Machine-learning estimates, not calculations

With estimated r2SCAN+rVV10, we obtain for the TiRu(100)/KPrS2(10-14) interface (remark: this method failed a lab check: work of separation) an interfacial work of separation of 1.76 J/m^2.
Calculations on Fm-3m Ir(111) on P63/mmc GaSe(0001) with estimated r2SCAN+rVV10 (remark: this method failed a lab check: work of separation) yield an interfacial work of separation of 0.98 J/m^2.
Calculations on the Ru(10-10)/La2O2Te(101) interface with estimated r2SCAN+rVV10 (remark: this method failed a lab check: work of separation) yield an interfacial work of separation of 1.34 J/m^2.
Calculations on the Pt(111)/IrF3(10-14) interface with estimated r2SCAN+rVV10 (remark: this method failed a lab check: work of separation) yield an interfacial work of separation of 2.21 J/m^2.
With estimated r2SCAN+rVV10, we obtain for the TiSi2(001) [Cmcm]/cubic TaN(100) interface an interfacial work of separation of 2.25 J/m^2.
Calculations on the Ti2N(111)/CaCrO4(101) interface with estimated r2SCAN+rVV10 (remark: this method failed a lab check: work of separation) yield an interfacial work of separation of 3.49 J/m^2.
With estimated r2SCAN+rVV10, we obtain for the ScPt3(110)/CaNb2O4(100) interface (remark: this method failed a lab check: work of separation) an interfacial work of separation of 2.21 J/m^2.
Calculations on the Pd(001)–wurtzite-structured BeO(10−10) interface with estimated r2SCAN+rVV10 (remark: this method failed a lab check: a work of adhesion's change between two substrates) yield an interfacial work of separation of 0.9 J/m^2.
Calculations on the TbZn(111)/Ti5Si3(0001) interface with estimated r2SCAN+rVV10 yield an interfacial work of separation of 2.98 J/m^2.
Calculations on the Ta2C(01-11)/cubic La(111) interface with estimated r2SCAN+rVV10 yield an interfacial work of separation of 2.7 J/m^2.
Calculations on the Zr(10-10)/YB12(110) interface with estimated r2SCAN+rVV10 yield an interfacial work of separation of 5.18 J/m^2.
With estimated r2SCAN+rVV10, we obtain for the TiO(20-1)/AuSn4(010) interface an interfacial work of separation of 1.61 J/m^2.
Calculations on the Pb(111)–scheelite-structured CaMoO4(001) interface with estimated r2SCAN+rVV10 (remark: this method failed a lab check: a work of adhesion's change between two substrates) yield an interfacial work of separation of 0.34 J/m^2.
With estimated r2SCAN+rVV10, we obtain for the PtTe(0001)/YCu5(10-10) interface an interfacial work of separation of 1.76 J/m^2.
Calculations on P63/mmc Co(10-10) on Cmcm YGe(001) with estimated r2SCAN+rVV10 yield an interfacial work of separation of 2.95 J/m^2.
With estimated r2SCAN+rVV10, we obtain for Fm-3m ScSe(100) on Fm-3m Pt(100) an interfacial work of separation of 3.59 J/m^2.
With estimated r2SCAN+rVV10, we obtain for C2/m Ni3Sn4(20-1) on I41/a HfGeO4(112) (remark: this method failed a lab check: work of separation) an interfacial work of separation of 1.06 J/m^2.
Calculations on the CaCO3(10-11)/CaSnF6(01-12) interface with estimated r2SCAN+rVV10 yield an interfacial work of separation of 0.75 J/m^2.
Calculations on the Os(0001)–orthorhombic perovskite-structured LaScO3(010) interface with estimated r2SCAN+rVV10 (remark: this method failed a lab check: a work of adhesion's change between two substrates) yield an interfacial work of separation of 1.47 J/m^2.
With estimated r2SCAN+rVV10, we obtain for the TiRe(100)/NaMgAs(001) interface (remark: this method failed a lab check: work of separation) an interfacial work of separation of 1.14 J/m^2.
Calculations on the Na(110)–niobium monoxide-structured NbO(110) interface with estimated r2SCAN+rVV10 (remark: this method has passed no lab check, and failed one on pairs that react) yield an interfacial work of separation of 1.19 J/m^2.
With estimated r2SCAN+rVV10, we obtain for the Ti6O(10-10)/Ru(10-11) interface an interfacial work of separation of 5.41 J/m^2.
With estimated r2SCAN+rVV10, we obtain for the Pt(100)/XeIF7(001) interface (remark: this method failed a lab check: work of separation) an interfacial work of separation of 0.3 J/m^2.
With estimated r2SCAN+rVV10, we obtain for C2/c Pd5B2(100) on Pnna BiNbO4(010) (remark: this method failed a lab check: work of separation) an interfacial work of separation of 1.39 J/m^2.